amorphous 77.1BaO-18.8ZnO-4.2Y2O3 (mol%) / ML-r2SCAN with HSE06's shift (remark: a learned potential made the glass; this method failed a lab check) / refractive index n at λ = 633 nm 1.998
amorphous Ge41La23Ti19Ta17 oxide / ML-r2SCAN with HSE06's shift (remark: a learned potential made the glass; this method failed a lab check) / refractive index n at λ = 633 nm 1.975